Estimated by a model fitted to DFT

TbAs(100) covered by NdSe(100) | surrogate r2SCAN+rVV10 | work of separation W_sep 1.57 J/m²
cubic ZnS(100) covered by NbGa3(101) | surrogate r2SCAN+rVV10 (remark: this method failed a lab check: work of separation) | work of separation W_sep 1.21 J/m²
Zr(0001) covered by CrB4(001) | surrogate r2SCAN+rVV10 | work of separation W_sep 4.24 J/m²
Sr2GeSe4(010) covered by PbS(110) | surrogate r2SCAN+rVV10 | work of separation W_sep 0.58 J/m²
MgGeO3(110) covered by SrMg2As2(0001) | surrogate r2SCAN+rVV10 | work of separation W_sep 0.8 J/m²
Ta2AlC(0001) covered by Sc5Ge3(10-10) | surrogate r2SCAN+rVV10 | work of separation W_sep 4.05 J/m²
Ti2GaN(0001) covered by FeNi3(111) | surrogate r2SCAN+rVV10 | work of separation W_sep 5.43 J/m²
CoAl(110) on a WC-ended W2C(110) substrate | surrogate r2SCAN+rVV10 (remark: this method has passed no lab check, and failed one on pairs that react) | work of separation W_sep 3.8 J/m²
Cmc21 MoP2(111) on Fm-3m CoSi2(111) | surrogate r2SCAN+rVV10 | work of separation W_sep 2.28 J/m²
P63/mmc WSe2(0001) on P63/mmc K3As(0001) | surrogate r2SCAN+rVV10 | work of separation W_sep 0.42 J/m²
WSe2(0001) covered by ZnAl2Te4(100) | surrogate r2SCAN+rVV10 | work of separation W_sep 0.19 J/m²
Pd4S(001) covered by Zr9S2(001) | surrogate r2SCAN+rVV10 | work of separation W_sep 5.13 J/m²